Within ML-r2SCAN, amorphous Si84Mg10W6 oxynitride with 36% N (remark: a learned potential made the glass) is found to have a dielectric constant κ (static) of 6.6. Ca11(CN2)2N6 (P4_2/mnm, No. 136) (at 300 K) was studied in ML-r2SCAN, where its κL (isotopically pure) equals 1.9 W/(m K). Y5Ge3 on ZnS(001) was studied in ML-r2SCAN with HSE06 band edges (remark: this method failed a lab check), where its Schottky barrier to the conduction band equals 0.7 eV. Within ML-r2SCAN, BaZn6Pd7F42 (Pnnm, No. 58) is found to have an estimated band gap of 1.8 eV. A neutral C vacancy in Ti4Pt2C3 (R-3m) (C-rich) was studied in ML-r2SCAN, where its defect formation enthalpy ΔHf equals 1.1 eV. Within ML-r2SCAN+rVV10, NiBi3 (R-3m) is found to have a G of 16 GPa. Co56Fe23Lu15Y6 amorphous alloy was studied in ML-r2SCAN (remark: a learned potential made the glass; the modulus is about 15% above a fully relaxed glass's), where its Young modulus equals 106 GPa. Within ML-r2SCAN+rVV10, P63/mmc Er(0001) on Pnnm Bi2O2S(021) (remark: this method failed a lab check) is found to have a W_sep of 3.5 J/m^2. PbI2 monolayer on a Cd(10-10) electrode was studied in ML-r2SCAN+rVV10 with HSE06 band edges (remark: this method failed a lab check), where its Schottky barrier to the conduction band equals -0.2 eV. Within ML-r2SCAN+rVV10 with HSE06 band edges, Tl(0001) on spinel-type ZnAl2O4(001) is found to have a Schottky barrier to the conduction band of 2.1 eV. Within ML-r2SCAN with HSE06 band edges, WIr3 on diamond(110) (remark: this method failed a lab check) is found to have a Schottky barrier to the conduction band of 4.3 eV. Within ML-r2SCAN+rVV10, amorphous 52.9ZnO–32.2SiO2–14.9In2O3 (mol%) (remark: a learned potential made the glass) is found to have an energy of formation ΔEf of -2.1 eV/atom.